At the ML-r2SCAN meta-GGA level, a (1 2 0) slab of RbVO3 in Pbcm (from the bulk band edges) shows an ionisation energy of 7.56 eV.
At the ML-r2SCAN meta-GGA level, a (0 0 1) slab of LiBeVO4 in Pmm2 (from the bulk band edges) shows an ionisation energy of 7.76 eV.
At the ML-r2SCAN meta-GGA level, the (10-11) surface of Mg3Al28Bi6Sb30 in P-62c (from the bulk band edges) shows an ionisation energy of 4.77 eV.
At the ML-r2SCAN+rVV10 level, the (102) surface of SNaSe2 in Pnma (from the bulk band edges) shows an ionisation energy of 5.06 eV.
At the ML-HSE06 hybrid DFT level, a (0 1 0) slab of Ca2SnO4 in Pnma (from the bulk band edges) shows an ionisation energy of 6.56 eV.
According to ML-r2SCAN meta-GGA, a (0 1 0) slab of Mg3FeInN4 in Cc (from the bulk band edges) has an ionisation energy of 4.34 eV.
At the ML-r2SCAN meta-GGA level, a (1 1 0) slab of Cu2CdSiSe4 in Pmn21 (from the bulk band edges) shows an ionisation energy of 4.84 eV.
At the ML-r2SCAN+U level, a (0 4 1) slab of SmMn2O5 mullite (from the bulk band edges) (remark: 4f levels left out) shows an ionisation energy of 5.97 eV.
According to ML-HSE06 hybrid DFT, a (1 0 0) slab of PbHfVO5 in C2/c (from the bulk band edges) has an ionisation energy of 5.29 eV.
According to ML-HSE06 hybrid DFT, a (10-14) slab of FeBr3 in R-3 (from the bulk band edges) has an ionisation energy of 7.80 eV.
At the ML-HSE06 hybrid DFT level, a (0 2 1) slab of BaSb2Te4 in C2/m (from the bulk band edges) shows an ionisation energy of 4.98 eV.
At the ML-r2SCAN meta-GGA level, the (100) surface of RhAsSe in P213 (from the bulk band edges) shows an ionisation energy of 5.56 eV.